a-Si₀.₇₆Sc₀.₂₄O₁.₈₈
functional: ML-r2SCAN meta-GGA
remark: a learned potential made the glass
predicted band gap including tail states: 4.39 eV

a-Ge₀.₁₈As₀.₂₄S₀.₅₈
functional: ML-r2SCAN+D3
remark: a learned potential made the glass
predicted energy gap excluding band tails: 2.17 eV

a-Si₀.₅₃Ta₀.₄₇O₂.₂₃₅
functional: ML-HSE06 hybrid DFT
remark: a learned potential made the glass
predicted band gap including tail states: 5.11 eV

a-Sc₀.₇₅Si₀.₁₇Ti₀.₀₈O₁.₆₂₅
functional: ML-HSE06 hybrid DFT
remark: a learned potential made the glass
predicted band gap including tail states: 4.78 eV

a-Ge₀.₀₆As₀.₃₃Se₀.₅₆S₀.₀₅
functional: ML-r2SCAN+D3
remark: a learned potential made the glass
predicted energy gap excluding band tails: 1.76 eV

a-SiMgScOxNy (Si:Mg:Sc = 62:29:9, O:N = 70:30)
functional: ML-HSE06 hybrid DFT
remark: a learned potential made the glass
predicted band gap including tail states: 4.33 eV

a-Ge₀.₆₇Si₀.₂₆Se₀.₀₇
functional: ML-r2SCAN+D3
remark: a learned potential made the glass
predicted energy gap excluding band tails: 1.45 eV

amorphous Ga67Y29Ti4 oxide
functional: ML-r2SCAN meta-GGA
remark: a learned potential made the glass
predicted band gap including tail states: 3.49 eV

amorphous Ta43Al42Si9Sr6 oxide
functional: ML-HSE06 hybrid DFT
remark: a learned potential made the glass
predicted band gap including tail states: 4.97 eV

amorphous As78Al16La6 oxide
functional: ML-r2SCAN meta-GGA
remark: a learned potential made the glass
predicted band gap including tail states: 3.41 eV

amorphous Sb15As10Se75
functional: ML-HSE06 hybrid DFT
remark: a learned potential made the glass
predicted energy gap excluding band tails: 1.70 eV

a-SiSrYOxNy (Si:Sr:Y = 59:32:9, O:N = 70:30)
functional: ML-r2SCAN meta-GGA
remark: a learned potential made the glass
predicted band gap including tail states: 3.36 eV

a-Si₀.₆₃Sc₀.₂₅Mg₀.₁₂O₁.₇₅₅
functional: ML-HSE06 hybrid DFT
remark: a learned potential made the glass
predicted band gap including tail states: 5.61 eV

amorphous Ge18Ga35Se47
functional: ML-HSE06 hybrid DFT
remark: a learned potential made the glass
predicted energy gap excluding band tails: 2.17 eV

a-Si₀.₈₉Sr₀.₁₁O₁.₈₉
functional: ML-HSE06 hybrid DFT
remark: a learned potential made the glass
predicted band gap including tail states: 5.56 eV

amorphous Ta65La16Sr14Si5 oxide
functional: ML-r2SCAN meta-GGA
remark: a learned potential made the glass
predicted band gap including tail states: 3.86 eV